Estimates, from a fitted model

Columns: ML-estimated energy gap [electron-volts]; ML-estimated melting point [K]; ML-estimated Young's modulus [GPa]; ML-estimated atomic volume [Å³]
YbS0.4Se0.6 1.23 2107 100 25
Ni0.99Cu0.01O 3.72 2186 230 9.1
Cu2As3Br 1.27 831 56 22
Pb3MgNb1.5P0.5O9 3.48 1399 120 13.3
CrSnTe3 [R-3, #148] 0.20 1007 41 29
EuFeCu2S4 1.03 1258 67 19.3
Al4Ge2.25Si0.75 0.84 945 100 20
Cs2Sr3P4O14 [P212121, #19] 6.62 1430 55 16.4
CsHoCd0.4Zn0.6Se3 [Cmcm, #63] 2.47 1477 41 30
CuInS0.33Se1.67 1.01 1186 60 24
Cs2PdBr4.4Cl1.6 1.59 642 16 33
Tb0.01Gd0.833Eu0.01Lu0.147AlO3 6.97 2196 290 10.6
ErTa7O19 4.32 1872 140 12.2
Sr2Bi2Se5 0.83 1301 56 29
In0.9Ga0.1As0.97P0.03 0.53 1137 73 27
Al0.25SbGa0.75 [F-43m] 0.98 1004 79 29